Rough figures, taken from calculations and perturbed at random

monoclinic HfO2 in P21/c, one Sc atom in place of a host Hf atom immediately neighbouring Zr on the Hf sublattice by approximate HSE06 -> binding energy when E_F lies at mid-gap -0.16 eV
α-quartz SiO2, nearest-neighbor pair of S replacing an O atom and a Ge_Si substitution by approximate HSE06 (remark: Ge_Si–S_O(+3) may not be converged; the host may rearrange around Ge_Si–S_O(+3); S_O(+2) may not be converged; the host may rearrange around S_O(+2)) -> binding energy (positive if they attract) (Ge_Si(0) + S_O(+2) + h⁺ → Ge_Si–S_O(+3)) 1.18 eV